This document contains no calculations or measurements, only machine-learned estimates of what each named method would give. Some random noise has been added.

For the V_O defect in the first coordination shell of the F-on-O substitution in cuprite Cu2O, we find the ML-estimated HSE06 neutral-pair binding energy (positive when the pair is more stable than its separate neutral parts) to be about 0.9 eV.
This section concerns the nearest-neighbour configuration of one Zn atom in an interstitial position and Al occupying one Hf site in hafnon, HfSiO4, whose pairing energy (isolated neutral defects minus neutral pair, positive if bound) in ML-estimated HSE06 is about 6.9 eV.
Turning to the Zr-on-Cu substitution directly beside Mo at an interstitial site in cuprite Cu2O, the ML-estimated HSE06 binding energy (separated minus paired, all defects neutral) amounts to 2.2 eV.
Density functional theory with ML-estimated r2SCAN+rVV10 puts the relaxed separation work for the TiN(001)-on-Ni2B(101) (CuAl2 structure) interface carrying Mn at a coverage of 0.33 ML (remark: this method has passed no lab check, and failed one on pairs that react) at 3.5 J/m2.
According to ML-estimated r2SCAN, the bulk-to-interface transfer energy (dopant energy at the best interface site minus that in the semiconductor) for interstitial C at the buried interface of YPb2-covered SiGe(110) (remark: an idealized interface) equals -2.4 eV.
ML-estimated r2SCAN puts the work of separation after relaxation for the Pt(001)/Si3N4(0001) (β-silicon nitride structure) interface with Cl at 10.7 atoms per nm² (remark: not checked against measurements) at 0.8 J/m2.
Checked the ML-estimated HSE06 defect-defect binding energy for a complex of interstitial N and an extra Zn atom between lattice sites at nearest-neighbour separation in diamond (remark: all defects neutral) and got about 4.8 eV.
Within the ML-estimated HSE06 approximation, the pair binding energy (neutral charge states, negative if unbound) for rutile TiO2 with substitutional S on the O site sitting right next to Bi on the O sublattice takes the value 1.7 eV.
If you need the defect-defect binding energy for Se at a site normally held by As directly beside a single N interstitial in zinc-blende BAs (remark: all defects neutral), ML-estimated HSE06 gives about 1.40 eV.
Applied to a pair of adjacent defects in monolayer MoSe2 comprising an extra W atom on the monolayer and a single Hf atom replacing Mo, ML-estimated HSE06 gives the neutral-pair binding energy (positive when the pair is more stable than its separate neutral parts) as 1.6 eV.
Entry for GeO2 (P3121) with N at a site normally held by O sitting right next to the Li interstitial: ML-estimated HSE06 defect-pair binding energy (all species neutral, positive for attraction) = 3.2 eV.
The ML-estimated r2SCAN prediction for the segregation energy per dopant atom of a substitutional Se atom at the interface of Nb (bcc) on Si(110) (remark: an idealized interface) is about -2.2 eV.
What does ML-estimated r2SCAN give for the relaxed work of separation (cost per unit area of detaching the film, with the impurity on the more favourable face) of the Ag(111)/TaN(10-11) (ε-TaN structure) interface with Ti at an areal density of 11.4 nm^-2 (remark: not checked against measurements)? about 2.6 J/m2.
Next is Br substituting for O in the first coordination shell of Pd at a site normally held by Ge in quartz-type GeO2, where ML-estimated HSE06 puts the neutral-state binding energy at 5.3 eV.
Result for Si (Fd-3m) containing a substitutional Y atom and one Ti atom in an interstitial position as nearest neighbours, ML-estimated HSE06 level, defect binding energy (pair and separate parts all uncharged, positive means bound): 2.2 eV.
